Surrogate-model predictions

formula	system	method	migration barrier [eV]
tetragonal zirconium dioxide	interstitial Cr diffusion, charge state +3	ML-predicted DFT-HSE06	2.4